ML estimates for possibly hypothetical materials (not first-principles results).

We ran ML-r2SCAN+rVV10 with HSE06 band edges on a trigonal Ag2F (10-10) contact to orthorhombic Sr2In2O5 (100) (remark: this method failed a lab check) and found that its electron barrier is 1.5 eV.
We ran ML-DFT (r2SCAN) on Sr2Ag3Ga5 (P-4m2, tetragonal) and found that its estimated band gap is 0.0 eV.
We ran ML-r2SCAN+rVV10 with HSE06 band edges on the interface between Ir (001) and BaF2 (111) and found that its electron barrier is 4.2 eV.
When a neutral Ta-site vacancy in TaNb4Ga8TeRu6 (P4/mmm, tetragonal) (Ta-rich) is calculated with ML-DFT (r2SCAN), the formation energy is 0.9 eV.
When a-SiO2/(Bi,Ra)Ox/a-HfO2 (Bi:Ra = 50:50 in the interlayer) is calculated with ML-DFT (r2SCAN) (remark: a learned potential made the glass; this method failed a lab check; the HfO2 is largely crystalline), the threshold shift is -1.18 V.
When a tetragonal SrMoO4 (001)/monoclinic HfSe3 (001) junction is calculated with ML-r2SCAN+rVV10 (remark: this method failed a lab check), the work of separation is 0.3 J/m².
When Al replacing Zn in CdZnTe2 (P-4m2, tetragonal) is calculated with ML-hybrid DFT (HSE06) (remark: further charges may be stable), the transition level above valence band (+1/0) is 1.8 eV.
When the Al0.625In0.375Sb/In0.1875Al0.8125As0.125Sb0.875 heterojunction, coherently strained to (001)-oriented InAs is calculated with ML-HSE06 with spin–orbit coupling (remark: this method failed a lab check), the hole barrier from the first layer into the second is 0.2 eV.
When Na3AlSb2 (Ibam, orthorhombic) is calculated with ML-DFT (r2SCAN), the mean lattice thermal conductivity with one isotope of each element at 300 K by the Boltzmann equation in r2SCAN is 0.9 W/(m K).
We ran an ML model of a dielectric-dependent hybrid with spin–orbit coupling on the β-In0.5Al1.5O3/β-AlGa0.5In0.5O3 heterojunction, coherently strained to (010)-oriented β-Al0.5In0.5GaO3 (remark: this method failed a lab check) and found that its hole barrier from the first layer into the second is -0.2 eV.
We ran ML-DFT (r2SCAN) on MnCoNi2 (P4/mmm, tetragonal) and found that its phonon-limited resistivity at 300 K is 5 μΩ cm.
When the monoclinic AlWO4 (20-1)/cubic InP (100) interface is calculated with ML-r2SCAN+rVV10 with HSE06 band edges, the valence offset (film less substrate) is -1.4 eV.
We ran an ML model of a dielectric-dependent hybrid with spin–orbit coupling on the NaTaO3/KTaO3 heterojunction, coherently strained to (001)-oriented SrHfO3 (remark: this method failed a lab check) and found that its hole barrier from the first layer into the second is 0.0 eV.
When YGaTeO6 (P-31c) is calculated with ML-DFT (r2SCAN), the electronic permittivity is 3.6.
We ran ML-r2SCAN with hybrid band edges on P0.8In0.2O2.3 in contact with Si (remark: a learned potential made the glass; this method failed a lab check) and found that its electron barrier is 2.8 eV.
When TlGaTe3 (Cm) is calculated with ML-hybrid DFT (HSE06), the formation energy is -0.3 eV per atom.